## Mg$_6$PdIn [P4/mmm], Pd interstitial migration, path: the easiest
ML-r2SCAN on a learned potential's paths results
diffusion barrier: 0.63 eV